At the ML-DFT (r2SCAN) level, orthorhombic HfMn7Co35IrPt28 (Amm2, No. 38) shows a plasma frequency of 3.9 eV. At the ML-DFT (r2SCAN) level, rhombohedral PdPt2Sb2 (R-3m, No. 166) shows a plasma frequency of 6.4 eV.